Rough figures, taken from calculations and perturbed at random.

For the ε(0/+) − Ev for S replacing O in α-quartz GeO2, the approximate r2SCAN meta-GGA value is about 0.36 eV.
Density functional theory with approximate PBE0 puts the ε(4+/6+) − Ev for a pair made of Li replacing Ga and S replacing O in monoclinic Ga2O3 (remark: Li_Ga–S_O(+6) may not be converged; Li_Ga–S_O(+4) has rearranged away from the named sites) at 0.72 eV.
Result for a pair made of F replacing C and Ge replacing Si in 4H-SiC, approximate r2SCAN meta-GGA level, ε(-/0) − Ev: 2.40 eV.
In the case of a pair made of Sr replacing Hf and a missing O atom in polar orthorhombic HfO2 (Pca2_1, orthorhombic), the ε(4-/2-) − Ev from approximate r2SCAN meta-GGA is 4.38 eV.
The approximate PBE0 number for the ε(0/+) − Ev of a pair made of Fe replacing Ga and Hf replacing Ga in monoclinic Ga2O3 is 3.3 eV.
Note that the approximate HSE06 hybrid DFT ε(-/0) − Ev for a pair made of Hf replacing Al and Zn replacing Al in α-Al2O3 (R-3c, rhombohedral) is 7.23 eV.
Property: ε(4-/2-) − Ev; system: interstitial O next to interstitial O in β-Si3N4 (P63/m) (remark: O_i–O_i(-4) may not be converged; O_i–O_i can rearrange into a lower defect); approximate HSE06 hybrid DFT value: 4.31 eV.
Note that the approximate PBE0 ε(2+/3+) − Ev for a pair made of F replacing O and a missing O atom in monoclinic hafnium zirconium oxide (HfZrO4) (Pc, monoclinic, ordered alloy structure) is about 4.52 eV.
When a pair made of C replacing N and Mg replacing Si in beta-Si3N4 (remark: C_N–Mg_Si can rearrange into a lower defect) is treated with approximate PBE0, the ε(+/2+) − Ev is 0.59 eV.
Within approximate HSE06 hybrid DFT, the ε(0/+) − Ev for Fe on Ga's site next to Li on Ga's site in beta-Ga2O3 (C2/m) comes to about 1.4 eV.
Question: For Re on Mo's site next to interstitial H in 2H-MoS2 (P63/mmc), what is the ε(0/2+) − Ev in approximate HSE06 hybrid DFT? Answer: about 0.3 eV.
With exchange and correlation described by approximate HSE06 hybrid DFT, the ε(3-/-) − Ev for Ge on Al's site in α-Al2O3 (R-3c) (remark: some electrons of Ge_Al(-3) may be the host's own) is 7.8 eV.
We report the approximate PBE0 ε(2-/-) − Ev for a pair made of Ca replacing Al and Zr replacing Al in wurtzite AlN (P6_3mc, hexagonal) (remark: at or just beyond a band edge in HSE06) as about 6.21 eV.
Note on a pair made of Sr replacing Hf and an interstitial Cu atom in monoclinic HfO2 (P2_1/c, monoclinic): ε(+/2+) − Ev with approximate PBE0 is about 0.6 eV.
